Estimated by a model fitted to DFT

[estimated r2SCAN+rVV10] SrGa2Te4 (110) covered by chromium antimonide (10-10) (remark: this method failed a lab check: work of separation): work of separation = 0.74 J m-2
[estimated r2SCAN+rVV10] AuSn4 (001) covered by palladium monosilicide (011): work of separation = 1.66 J m-2
[estimated r2SCAN+rVV10] LaCd (110) covered by ruthenium dioxide (100): work of separation = 3.72 J m-2
[estimated r2SCAN+rVV10] Hf2Ge (112) covered by lithium (110): work of separation = 1.94 J m-2
[estimated r2SCAN+rVV10] diniobium carbide (011) covered by cadmium (10-11): work of separation = 2.45 J m-2
[estimated r2SCAN+rVV10] LaRh2 (110) covered by SrNbO3 (010): work of separation = 2.4 J m-2
[estimated r2SCAN+rVV10] dinickel germanide (001) covered by bismuth (0001): work of separation = 1.82 J m-2
[estimated r2SCAN+rVV10] aluminum antimonide (100) covered by tungsten monoboride (001) (remark: this method failed a lab check: work of separation): work of separation = 1.83 J m-2
[estimated r2SCAN+rVV10] yttrium hexaboride (110) covered by tantalum triselenide (001): work of separation = 1.1 J m-2
[estimated r2SCAN+rVV10] tetragonal molybdenum dioxide (101) covered by iron rhodium (111): work of separation = 2.85 J m-2
[estimated r2SCAN+rVV10] P-3m1 MgO2H2(0001) on F-43m GaSb(111)B: work of separation = 0.53 J m-2
[estimated r2SCAN+rVV10] nickel subsulfide (10-11) covered by Hf5Ge3 (10-10): work of separation = 3.34 J m-2
[estimated r2SCAN+rVV10] titanium diboride (0001) covered by ruthenium dioxide (101): work of separation = 6.33 J m-2
[estimated r2SCAN+rVV10] Fm-3m RbCl(100) on Fm-3m LaN(100): work of separation = 0.28 J m-2
[estimated r2SCAN+rVV10] MgCu2 (100) covered by diiridium phosphide (100): work of separation = 3.73 J m-2
[estimated r2SCAN+rVV10] iridium (111)/MgB-terminated aluminium diboride-type magnesium diboride (10−14) interface (remark: this method has passed no lab check, and failed one on pairs that react): work of separation = 3.6 J m-2